Calculated results with some random noise added

{"compound": "zircon-type HfSiO4", "space_group": "I41/amd, no. 141", "system": "interstitial In diffusion, 1+ charge state", "method": "approximate r²SCAN", "energy barrier for migration along [0 0 1] [eV]": 0.28}
{"compound": "orthorhombic YF3", "space_group": "Pnma, no. 62", "system": "interstitial Li diffusion, 1+ charge state", "method": "approximate r²SCAN", "energy barrier for migration along [0 1 0] [eV]": 1.01}
{"compound": "fluorite-type CaF2", "space_group": "Fm-3m, no. 225", "system": "interstitial Zr diffusion, 2+ charge state, unpaired electrons: 2", "method": "approximate r²SCAN", "remark": "r2SCAN's barrier changed by -0.58 eV from the smaller supercell to the larger, so it may not be converged in the cell's size; The lowest form's or the saddle's largest moves, in the smaller cell and then in HSE06, add up to over 0.8 Å, so HSE06's value is less sure", "migration barrier for 3D diffusion [eV]": 3.27}
{"compound": "bixbyite Y2O3", "space_group": "Ia-3, no. 206", "system": "interstitial Ru diffusion, 1+ charge state, unpaired electrons: 1", "method": "approximate r²SCAN", "remark": "If the spin changes on the way, to 3 unpaired electrons, the barrier in r2SCAN could be as low as 2.10 eV; If the spin changes on the way, to 3 unpaired electrons, the barrier in HSE06 could be as low as 2.14 eV", "migration barrier for 3D diffusion [eV]": 2.45}
{"compound": "α-quartz GeO2", "space_group": "P3121, no. 152", "system": "interstitial Fe diffusion, 3+ charge state, unpaired electrons: 5", "method": "approximate HSE", "energy barrier for migration along [0 0 1] [eV]": 0.58}
{"compound": "fluorite-type CoSi2", "space_group": "Fm-3m, no. 225", "system": "Co-vacancy-assisted migration of Co-site Au", "method": "approximate r²SCAN", "migration barrier for 3D diffusion [eV]": 2.75}
{"compound": "ordered ferroelectric Hf0.5Zr0.5O2", "space_group": "Pc, no. 7", "system": "interstitial P diffusion, 5+ charge state", "method": "approximate HSE", "remark": "r2SCAN's barrier changed by -0.33 eV from the smaller supercell to the larger, so it may not be converged in the cell's size", "energy barrier for migration along [1 0 0] [eV]": 2.13}
{"compound": "bixbyite Sc2O3", "space_group": "Ia-3, no. 206", "system": "interstitial B diffusion, 3+ charge state", "method": "approximate r²SCAN", "migration barrier for 3D diffusion [eV]": 2.12}
{"compound": "β-Si3N4", "space_group": "P63/m, no. 176", "system": "interstitial Na diffusion, 1+ charge state", "method": "approximate r²SCAN", "energy barrier for migration along [0 0 1] [eV]": 0.27}
{"compound": "zinc-blende BAs", "space_group": "F-43m, no. 216", "system": "B-vacancy-assisted migration of B-site Sc, 3- charge state", "method": "approximate r²SCAN", "migration barrier for 3D diffusion [eV]": 2.99}
{"compound": "zinc-blende GaP", "space_group": "F-43m, no. 216", "system": "interstitial W diffusion, neutral charge state", "method": "approximate r²SCAN", "remark": "If the spin changes on the way, to 2 unpaired electrons, the barrier in r2SCAN in the smaller cell could be as low as 2.00 eV; If the spin changes on the way, to 4 unpaired electrons, the barrier in r2SCAN could be as low as 1.76 eV; If the spin changes on the way, to 4 unpaired electrons, the barrier in HSE06 could be as low as 1.84 eV", "migration barrier for 3D diffusion [eV]": 2.81}
{"compound": "zinc-blende GaAs", "space_group": "F-43m, no. 216", "system": "As-vacancy-assisted migration of As-site Se, 2- charge state", "method": "approximate r²SCAN", "migration barrier for 3D diffusion [eV]": 3.36}